# Approximate values from a learned model (not calculations)

compound	symmetry	functional	plasma frequency [eV]
As2CuSr2	C2/m, monoclinic	ML-r2SCAN+rVV10	0.42